Within ML-r2SCAN+rVV10, the R-3c InF3(01-12)/Fd-3m MgAl2O4(100) interface (remark: this method failed a lab check) is found to have a work per unit area to separate the interface into two free surfaces of 2.55 J/m². Within ML-r2SCAN+rVV10, the I41/amd YSi2(001)/Pmmn RuB2(110) interface (remark: this method failed a lab check) is found to have a work per unit area to separate the interface into two free surfaces of 2.69 J/m². P4/nmm PbClF(001) on Fddd TiGe2(010) was studied in ML-r2SCAN+rVV10 (remark: this method failed a lab check), where its work per unit area to separate the interface into two free surfaces equals 0.52 J/m². the C2/m SrBi2O4(100)/P-3m1 La2O2Se(01-11) interface was studied in ML-r2SCAN+rVV10 (remark: this method failed a lab check), where its work per unit area to separate the interface into two free surfaces equals 0.39 J/m².